A fitted model's guesses for materials that may not exist (not first-principles results)

When Ga3Ho5 (P4/ncc) is calculated with ML-r2SCAN, the unscreened plasma energy of the conduction electrons is 1.5 eV.

When MoN4ScTi2 (P2/m) is calculated with ML-r2SCAN, the minimum unscreened plasma energy over polarizations is 3.6 eV.

When SSeW (P63mc) (calculated at 300 K) is calculated with ML-r²SCAN+rVV10, the ω at 90% κph accumulation is 123 cm⁻¹.

When I4Na2Sn (Cmmm) is calculated with ML-r²SCAN+rVV10 shifted to the HSE06 gap, the predicted optical absorption onset relative to Eg is 0.35 eV.

When K3Sr2LaSb2P (P-1) is calculated with ML-r²SCAN+rVV10 shifted to the HSE06 gap, the α_direct at λ = 589 nm is 13 per μm.

We ran ML-r2SCAN on TiVSn4 (I4/mcm) and found that its magnon energy bandwidth is 387 meV.

When Sr3TiMnO6 (R-3c) is calculated with ML-r²SCAN+U, the effective electron mass in the c direction is 2.1 m0.

We ran ML-r²SCAN+rVV10 with HSE06 band edges on a SnF3 (100)/bismuth ferrite (11-20) junction and found that its CBO (film − the substrate) is 0.5 eV.

We ran ML-r2SCAN on La4Mg5Sr (P4/mmm) and found that its vt is 2.2 km/s.

We ran ML-r2SCAN on YZn3Ag2Sn4Pt7 (P1) and found that its resistivity–mean free path product (ρλ) is 19 ×10⁻¹⁶ Ω m².

We ran ML-r2SCAN on Zr3Zn2In (Cmmm) and found that its volumetric mass density is 7.3 g cm⁻³.

When NbSe8Zr3 (R-3m) is calculated with ML-r²SCAN+rVV10, the interband imaginary permittivity ε″ at 1.25 eV is 7.